Estimates for ideal, clean interfaces

ML-r²SCAN+rVV10 predicts that the HfZrO<sub>4</sub>(101) (P-1) [baddeleyite (-101)]/MgV<sub>2</sub>O<sub>6</sub>(001) (C2/m) interface has a work of separation W<sub>sep</sub> of 1.6 J/m².
ML-r²SCAN+rVV10 gives P-6m2 ZrTe(11-20) on Im-3m V(100) a work of separation W<sub>sep</sub> of 2.3 J/m².
ML-r²SCAN+rVV10 gives Fm-3m ScS(100) on I4/mmm MoSi2(001) a work of separation W<sub>sep</sub> of 2 J/m².
ML-r²SCAN+rVV10 gives the Al(111) (Fm-3m)/LaCu<sub>2</sub>(10-10) (P6/mmm) interface a work of separation W<sub>sep</sub> of 2.6 J/m².
ML-r²SCAN+rVV10 gives the RuGe(100) (P2<sub>1</sub>3)/ZnSb<sub>2</sub>O<sub>6</sub>(100) (P4<sub>2</sub>/mnm) interface a work of separation W<sub>sep</sub> of 1.8 J/m².
ML-r²SCAN+rVV10 predicts that Pnma HfSi(001) on P-3m1 Er2O2Se(0001) (remark: this method failed a lab check: work of separation) has a work of separation W<sub>sep</sub> of 1.9 J/m².
ML-r²SCAN+rVV10 gives the LaZn<sub>5</sub>(11-21) (P6/mmm)/BaTe<sub>2</sub>(112) (I4/mcm) interface (remark: this method failed a lab check: work of separation) a work of separation W<sub>sep</sub> of 1.3 J/m².
ML-r²SCAN+rVV10 gives I4/m Ti5Te4(100) on Pm-3m Ba3SnO(111) a work of separation W<sub>sep</sub> of 0.9 J/m².